Crystal; Symmetry; Case; Theory; Remark; Result
cubic perovskite TiMgO3(111) surface; -; -; ML-r²SCAN; -; surface energy per unit area 0.66 J/m2
YGa; Pm-3m; (211) surface; ML-r²SCAN; -; surface energy per unit area 1.16 J/m2
Li2SrBe2S4; No. 12; -; ML-r²SCAN; -; estimated energy band gap 2.89 eV
LiB6C; No. 38; -; ML-r²SCAN; -; effective mass of electrons 0.42 m0
InxGa1−xP (x = 0.75)–In0.125Al0.625Ga0.25As0.5Sb0.5 heterointerface on AlP(001); -; -; ML-HSE06+SOC; this method failed a lab check; conduction band discontinuity ΔEc (positive if higher in In0.125Al0.625Ga0.25As0.5Sb0.5) -0.06 eV
C17H10BrNO4; No. 4; -; ML-r²SCAN+rVV10; -; formation energy from the elements -0.13 eV per atom
Ac3B2RhO9; No. 10; -; ML-r²SCAN; without LO-TO splitting; highest-frequency Γ mode without LO–TO splitting 1248 cm⁻¹
LaSn3As; No. 129; -; ML-r²SCAN+rVV10; -; formation energy from the elements -0.57 eV per atom
Mo3Pt5Cu2; P4/mbm; (100) surface; ML-r²SCAN; -; surface energy per unit area 2.33 J/m2
ZnMgS2; No. 26; magnesium vacancy migration, ion charge: 2, path: the easiest; ML-HSE06 on a learned potential's paths; -; migration barrier 0.89 eV
As2RhSe; No. 166; -; ML-r²SCAN+rVV10; -; estimated energy band gap 0.00 eV
NaSr15Sc8Ir8O48; P1; -; ML-r²SCAN+U; -; shear modulus 77 GPa